Surrogate-model predictions

- Pm-3m ScPd3(111) on Fm-3m Ag(111): ML-estimated r2SCAN+rVV10 interfacial work of separation 2.92 J/m^2
- SiTe2(10-10) [P-3m1] on a RbHoO2(10-14) [R-3m] substrate: ML-estimated r2SCAN+rVV10 (remark: this method failed a lab check: work of separation) interfacial work of separation 0.34 J/m^2
- Fm-3m Au(111) on C2/m TaSb2(001): ML-estimated r2SCAN+rVV10 interfacial work of separation 2.6 J/m^2
- Pnma Sb2Se3(100) on P4/nmm CaHI(001): ML-estimated r2SCAN+rVV10 interfacial work of separation 0.17 J/m^2
- Gd2BiO2(101) [I4/mmm] on a Ni3N(0001) [P6322] substrate: ML-estimated r2SCAN+rVV10 interfacial work of separation 1.96 J/m^2
- R-3m Bi(01-15) on C2/m Ni3Sn4(20-1): ML-estimated r2SCAN+rVV10 interfacial work of separation 1.21 J/m^2
- Co2Si(100) [Pnma] on a LuMg(110) [Pm-3m] substrate: ML-estimated r2SCAN+rVV10 interfacial work of separation 4.4 J/m^2
- LuRh2(111) [Fd-3m] on a TiSi2(010) [Cmcm] substrate: ML-estimated r2SCAN+rVV10 interfacial work of separation 4.63 J/m^2
- CuPd(110) deposited on calcium hexaboride-type LaB6(111): ML-estimated r2SCAN+rVV10 (remark: this method has passed no lab check, and failed one on pairs that react) interfacial work of separation 2.36 J/m^2
- Cr(111) [Im-3m] on a MoO2(101) [P42/mnm] substrate: ML-estimated r2SCAN+rVV10 interfacial work of separation 3.23 J/m^2
- VTc(110) [Pm-3m] on a Xe(100) [Fm-3m] substrate: ML-estimated r2SCAN+rVV10 (remark: this method failed a lab check: work of separation) interfacial work of separation 0.28 J/m^2
- PtTe2(0001) [P-3m1] on a NdMg2(111) [Fd-3m] substrate: ML-estimated r2SCAN+rVV10 interfacial work of separation 1.85 J/m^2